Output of a DFT surrogate for real and hypothetical materials.

ML-r²SCAN shifted to the HSE06 gap predicts that O$_{6}$SrWZn$_{2}$ (P2$_{1}$/c) has a predicted optical absorption onset relative to E$_{g}$ of 0.21 eV.
ML-r²SCAN+U shifted to the HSE06 gap predicts that FeLu$_{6}$S$_{18}$ScSr$_{6}$ (R-3) has a predicted optical absorption onset relative to E$_{g}$ of 0.14 eV.
ML-r²SCAN+rVV10 shifted to the HSE06 gap predicts that Ag$_{3}$AsF$_{6}$I$_{2}$ (C2/m) has a predicted optical absorption onset relative to E$_{g}$ of 0.75 eV.
ML-r²SCAN+rVV10 shifted to the HSE06 gap gives AtBrCa$_{4}$N$_{2}$ (C2) a predicted optical absorption onset relative to E$_{g}$ of 0.09 eV.
ML-r²SCAN shifted to the HSE06 gap predicts that Ge$_{7}$Mg$_{12}$Sr$_{2}$ (Pmma) has a predicted optical absorption onset relative to E$_{g}$ of 0.52 eV.
ML-r²SCAN+rVV10 shifted to the HSE06 gap gives (NH4)2MoO4 (C2/m) a predicted optical absorption onset relative to E$_{g}$ of 0.11 eV.
ML-r²SCAN+rVV10 shifted to the HSE06 gap gives C$_{15}$H$_{18}$O$_{3}$Te (P2$_{1}$) a predicted optical absorption onset relative to E$_{g}$ of 0.05 eV.
ML-r²SCAN shifted to the HSE06 gap gives RbLi2(OH)3 (P21/m) a predicted optical absorption onset relative to E$_{g}$ of 0.11 eV.
ML-r²SCAN shifted to the HSE06 gap + spin-orbit coupling gives C$_{10}$H$_{10}$Ir$_{2}$Cl$_{4}$N$_{2}$O$_{2}$Pu (C2/m) a predicted optical absorption onset relative to E$_{g}$ of 0.03 eV.
ML-r²SCAN+rVV10 shifted to the HSE06 gap gives Cs4RbNaBi2 (P-6m2) a predicted optical absorption onset relative to E$_{g}$ of 0.42 eV.
ML-r²SCAN shifted to the HSE06 gap predicts that LiZr2(AsO4)3 (P21/c) has a predicted optical absorption onset relative to E$_{g}$ of 0.18 eV.
ML-r²SCAN shifted to the HSE06 gap + spin-orbit coupling gives HfN$_{4}$RbRe (R-3m) a predicted optical absorption onset relative to E$_{g}$ of 0.12 eV.
ML-r²SCAN shifted to the HSE06 gap predicts that Br$_{3}$Na$_{7}$O$_{2}$ (I4/mmm) has a predicted optical absorption onset relative to E$_{g}$ of 0.08 eV.
ML-r²SCAN shifted to the HSE06 gap + spin-orbit coupling predicts that K$_{2}$LiNpS$_{4}$ (P2/m) has a predicted optical absorption onset relative to E$_{g}$ of 0.14 eV.
ML-r²SCAN+rVV10 shifted to the HSE06 gap predicts that Cl$_{7}$IS (P-1) has a predicted optical absorption onset relative to E$_{g}$ of 0.12 eV.
ML-r²SCAN shifted to the HSE06 gap predicts that BiF$_{15}$Zr$_{3}$ (P-1) has a predicted optical absorption onset relative to E$_{g}$ of 0.12 eV.
ML-r²SCAN+rVV10 shifted to the HSE06 gap predicts that BaSnTe$_{2}$ (P4/mmm) has a predicted optical absorption onset relative to E$_{g}$ of 0.09 eV.
ML-r²SCAN shifted to the HSE06 gap gives As$_{3}$FInLi$_{7}$O$_{12}$ (Cc) a predicted optical absorption onset relative to E$_{g}$ of 0.33 eV.
ML-r²SCAN+rVV10 shifted to the HSE06 gap predicts that C$_{38}$H$_{32}$F$_{4}$Si$_{2}$ (P-1) has a predicted optical absorption onset relative to E$_{g}$ of 0.05 eV.
ML-r²SCAN shifted to the HSE06 gap predicts that Cl$_{2}$F$_{2}$SrZn (P4/nmm) has a predicted optical absorption onset relative to E$_{g}$ of 0.30 eV.
ML-r²SCAN+rVV10 shifted to the HSE06 gap predicts that Sr8As5Cl (I-4) has a predicted optical absorption onset relative to E$_{g}$ of 0.12 eV.
ML-r²SCAN shifted to the HSE06 gap gives GaIrMg$_{2}$O$_{6}$ (P-1) a predicted optical absorption onset relative to E$_{g}$ of 0.06 eV.
ML-r²SCAN+rVV10 shifted to the HSE06 gap gives ClHHg (P4/nmm) a predicted optical absorption onset relative to E$_{g}$ of 0.87 eV.
ML-r²SCAN+rVV10 shifted to the HSE06 gap predicts that Cs$_{2}$HfLi$_{6}$Te$_{6}$ (R-3) has a predicted optical absorption onset relative to E$_{g}$ of 0.21 eV.
ML-r²SCAN shifted to the HSE06 gap gives GaTiO3F (P21) a predicted optical absorption onset relative to E$_{g}$ of 0.13 eV.
ML-r²SCAN+rVV10 shifted to the HSE06 gap gives AsCaISr (R3m) a predicted optical absorption onset relative to E$_{g}$ of 0.19 eV.
ML-r²SCAN shifted to the HSE06 gap gives F$_{12}$K$_{4}$SnZn$_{3}$ (Im-3m) a predicted optical absorption onset relative to E$_{g}$ of 0.46 eV.
ML-r²SCAN shifted to the HSE06 gap gives AlCs$_{2}$Ge$_{3}$O$_{12}$ (P1) a predicted optical absorption onset relative to E$_{g}$ of 0.08 eV.
ML-r²SCAN+U shifted to the HSE06 gap gives Mo3Zn2MnF9 (P-3m1) a predicted optical absorption onset relative to E$_{g}$ of 0.89 eV.
ML-r²SCAN shifted to the HSE06 gap gives POF$_{3}$ (phosphoryl trifluoride) (P2$_{1}$2$_{1}$2$_{1}$) a predicted optical absorption onset relative to E$_{g}$ of 0.56 eV.
ML-r²SCAN+rVV10 shifted to the HSE06 gap gives H$_{12}$O$_{14}$Se$_{5}$Si$_{4}$Zn$_{2}$ (I-4) a predicted optical absorption onset relative to E$_{g}$ of 0.08 eV.
ML-r²SCAN shifted to the HSE06 gap predicts that Tm$_{2}$Ge$_{2}$O$_{7}$ (thulium digermanate) (P-1) (remark: 4f levels left out) has a predicted optical absorption onset relative to E$_{g}$ of 0.23 eV.